Estimated by a model fitted to DFT

compound; theory; remark; work of separation [J/m²]
Pb (111)/Cu₂O (111) junction; surrogate r2SCAN+rVV10; this method failed a lab check: work of separation; 1.2
Mo₃Al₂C (100)/Ca₄Sb₂O (001) junction; surrogate r2SCAN+rVV10; this method failed a lab check: work of separation; 1.8
Nb (111)/HoRh (110) junction; surrogate r2SCAN+rVV10; -; 3.3
P6/mmm VB2(10-12) on Pm-3m HfIr3(100); surrogate r2SCAN+rVV10; -; 5.5